The numbers that follow are not calculations or measurements: all are machine-learned estimates of what the specified method would give. Some random noise has been added.

The segregation energy obtained with surrogate r2SCAN for S substituting for Si at the interface of SiGe(110) with an overlayer of Mo3Si (remark: an idealized interface) is -2.2 eV.
Within surrogate r2SCAN+rVV10, the work of separation (relaxed separated slabs minus the joined interface, per unit area, with the impurity on its preferred side) for the Pt(111)/spinel-type MgGa2O4(001) stack with an amount of B equivalent to 0.38 ML between the layers (remark: this method failed a lab check: a work of adhesion's change between two substrates) comes to 2.02 J/m2.
The surrogate r2SCAN value of the dopant segregation energy (positive if the dopant prefers the semiconductor interior to every interface site) for the Ni_i defect at the buried interface of Mo3Ga-covered Si(110) (remark: an idealized interface) is about -1.98 eV.
Checked the surrogate HSE06 binding energy (cost of moving the two defects far apart, all species neutral) for the Ti interstitial directly beside a single Pt interstitial in InGaAs2 (P-4m2) and got 0.9 eV.
In this work, the best-site segregation energy for B on a host lattice site at the interface between Al and Si(111) (remark: an idealized interface) at the surrogate r2SCAN level is about -0.3 eV.
If surrogate r2SCAN is used for a single N interstitial where Ta5B6 meets Si(110) (remark: an idealized interface), the resulting bulk-to-interface segregation energy is -1.7 eV.
The surrogate r2SCAN number for the segregation energy (final minus initial energy as the dopant leaves the semiconductor interior for the best interface site) of an extra Ti atom between lattice sites at the interface of Sc on Ge(001) (remark: an idealized interface) is about -1.3 eV.
The binding energy (cost of moving the two defects far apart, all species neutral) that surrogate HSE06 assigns to an extra Fe atom between lattice sites and one B atom in place of a host Si atom in adjacent positions in the Si3N4 lattice is about 4.3 eV.
For the interface between Pt(111) and PbF2(111) (fluorite structure) containing 3.3 atoms of H per square nanometre (remark: this method failed a lab check: a work of adhesion's change between two substrates), the impurity-modified work of separation expected from surrogate r2SCAN+rVV10 is 0.8 J/m2.
Q: What is the surrogate r2SCAN segregation energy (energy change on moving the dopant from inside the semiconductor to its most stable interface site) for interstitial Zn located at the Si(110)/VGe2 boundary (remark: an idealized interface)? A: -2.16 eV.
Turning to Cu(111) on ZrO2-ended cubic perovskite-type BaZrO3(001) with 0.55 ML of S between them (remark: this method failed a lab check: a work of adhesion's change between two substrates), the surrogate r2SCAN+rVV10 relaxed work of adhesion amounts to 0.89 J/m2.
Property: work of adhesion (energy per area to part the interface into relaxed surfaces, leaving the impurity where the energy is lower); system: the interface between Zn(0001) and β-YF3-type YF3(010) containing S at 3.6 atoms per nm² (remark: not checked against measurements); surrogate r2SCAN value: 0.1 J/m².
